Within an ML model of the study of adsorption in HSE06+D4 (starting from r2SCAN's structures), the Pt<sub>23</sub>Ir<sub>14</sub>Ni<sub>7</sub>CuZr (001) surface (P4/mmm, No. 123) is found to have an energy of adsorption of CO from the D4-corrected HSE06 hybrid functional of -1.69 eV. Within ML-DFT (r2SCAN), the (10-10) surface of Fe9GaGe2 (P63/mmc) is found to have a H adsorption energy (r2SCAN) of -0.72 eV. the Al<sub>2</sub>CoFe (001) surface (P4/mmm, No. 123) was studied in an ML model of the study of adsorption in HSE06+D4 (starting from r2SCAN's structures), where its energy change on oxygen adsorption using the HSE06 hybrid functional with Grimme's D4 dispersion equals -1.56 eV. Within ML-DFT (r2SCAN), the Nd (10-10) surface (P6<sub>3</sub>/mmc, No. 194) is found to have a S adsorption energy (r2SCAN) of -3.88 eV. Within ML-RPBE, the WTmO<sub>4</sub>Br (001) surface (C2/m, No. 12) is found to have a RPBE ΔE<sub>ads</sub>(*N) of 2.59 eV. Within ML-RPBE, the In<sub>3</sub>IrBa (001) surface (I4mm, No. 107) is found to have a RPBE ΔE<sub>ads</sub>(*H) of -0.31 eV. Within an ML model of the study of adsorption in HSE06+D4 (starting from r2SCAN's structures), the Rh<sub>2</sub>PaSi<sub>2</sub> (101) surface (P4/nmm, No. 129) is found to have an energy of adsorption of OH from the D4-corrected HSE06 hybrid functional of -1.90 eV. Within ML-RPBE, the scheelite-type LaAsO<sub>4</sub> (001) surface is found to have a RPBE ΔE<sub>ads</sub>(*H) of 0.85 eV. Within ML-DFT (r2SCAN), the Pb<sub>4</sub>Ac<sub>3</sub> (110) surface (Cmcm, No. 63) is found to have a CH<sub>3</sub> adsorption energy using the regularized-restored SCAN (r²SCAN) functional of 0.33 eV. the Sn<sub>4</sub>Ni<sub>4</sub>Zr<sub>2</sub>Th (101) surface (I-42m, No. 121) was studied in ML-DFT (r2SCAN), where its S adsorption energy (r2SCAN) equals -2.85 eV. A (001)-oriented surface of tetragonal GaReTi2 (P4/mmm, #123) was studied in ML-RPBE, where its RPBE ΔE<sub>ads</sub>(*Cl) equals -2.08 eV. Within an ML model of the study of adsorption in HSE06 (starting from r2SCAN+rVV10's structures), the BeMnNdCaP<sub>7</sub> (100) surface (P2<sub>1</sub>/c, No. 14) is found to have a ΔE_S* (HSE06) of -1.09 eV. Within ML-RPBE, the Ir<sub>10</sub>Zn<sub>3</sub>Nb<sub>8</sub> (11-20) surface (P-62m, No. 189) is found to have a RPBE ΔE<sub>ads</sub>(*H) of -0.66 eV. Within an ML model of the study of adsorption in HSE06+D4 (starting from r2SCAN's structures), the CuMg<sub>5</sub>Nd (130) surface (Cmcm, No. 63) is found to have an energy change on chlorine adsorption using the HSE06 hybrid functional with Grimme's D4 dispersion of -2.60 eV. Within an ML model of the study of adsorption in HSE06 (starting from r2SCAN's structures), the TaTlBr<sub>3</sub>Cl<sub>3</sub> (11-20) surface (R3m, No. 160) is found to have a CO adsorption energy (HSE06) of -0.09 eV. Within ML-RPBE, the (010) surface of Li2GaS3 (Cc) is found to have a RPBE ΔE<sub>ads</sub>(*N) of 1.72 eV. The (011) surface of YTi2Sn2RuC (C2/m) was studied in ML-RPBE, where its DFT-RPBE HCOO adsorption energy equals -2.71 eV. the Sn<sub>5</sub>Ag<sub>2</sub>BeSbTe<sub>6</sub> (001) surface (C2, No. 5) was studied in an ML model of the study of adsorption in HSE06 (starting from r2SCAN+rVV10's structures), where its ΔE_S* (HSE06) equals 0.07 eV. Within ML-BEEF-vdW, on RPBE's structures, the ZrGe<sub>2</sub>Mn<sub>2</sub>As<sub>4</sub> (10-1) surface (C2/m, No. 12) is found to have a BEEF-vdW hydrogen adsorption energy E<sub>ads</sub> of 0.09 eV. Within ML-RPBE, the Zr<sub>2</sub>Mo<sub>7</sub>P<sub>3</sub>Pd<sub>4</sub>W<sub>5</sub> (10-10) surface (R3m, No. 160) is found to have a RPBE ΔE<sub>ads</sub>(*N) of -1.75 eV. The (33-1) surface of Sb3Te2S2 (C2/m) was studied in ML-DFT (r2SCAN), where its NH<sub>2</sub> adsorption energy using the regularized-restored SCAN (r²SCAN) functional equals 0.15 eV. The (111) surface of MnCo7 (Fm-3m) was studied in ML-RPBE, where its RPBE ΔE<sub>ads</sub>(*N) equals -0.40 eV. Within an ML model of the study of adsorption in HSE06+D4 (starting from r2SCAN's structures), the Al<sub>3</sub>Ca<sub>2</sub>Si<sub>5</sub> (001) surface (Pm, No. 6) is found to have an energy of adsorption of CO from the D4-corrected HSE06 hybrid functional of -0.81 eV. the MoLaBaTe<sub>3</sub> (001) surface (Pnma, No. 62) was studied in an ML model of the study of adsorption in HSE06 (starting from r2SCAN's structures), where its ΔE_H* (HSE06) equals 0.05 eV.